# A fitted model's guesses (not calculations)

ML-DFT-r2SCAN run on Ta₂Zn₃Ge(20-23) slab in P6₃/mmc, No. 194 finished: electron work function = 4.37 eV
ML-r2SCAN+rVV10 with HSE06 band edges run on 1L MoSSe (Se side down) contacted by gold (111) (remark: this method failed a lab check) finished: Schottky barrier Φn = 0.92 eV
ML-r2SCAN+rVV10 run on cubic TbHg (110)/cubic zirconium carbide (100) (remark: this method failed a lab check) finished: work per unit area to separate the interface into two free surfaces = 2.14 J/m2
an ML model of a dielectric-dependent hybrid+SOC run on junction between β-Sc₂O₃ and β-Al₀.₅In₀.₂₅Ga₁.₂₅O₃ on a (010) β-Al₀.₅Ga₁.₅O₃ substrate (remark: this method failed a lab check) finished: VBM of β-Sc₂O₃ relative to β-Al₀.₅In₀.₂₅Ga₁.₂₅O₃ = 0.01 eV
ML-DFT-r2SCAN run on NbIn in Pm-3m, No. 221, neutral In-site vacancy, indium chemical potential at its upper limit finished: formation enthalpy = 1.58 eV
ML-DFT-r2SCAN run on Na₄CdO₃(010) slab in Imm2, No. 44 finished: surface energy = 0.54 J/m2
ML-DFT-r2SCAN run on Be₅Ge₂Si₃N₁₀ in P2₁, No. 4 finished: hole mass = 1.58 m₀
ML-DFT-r2SCAN run on a-Bi₃Se₇ (remark: a learned potential made the glass) finished: static dielectric constant = 23.5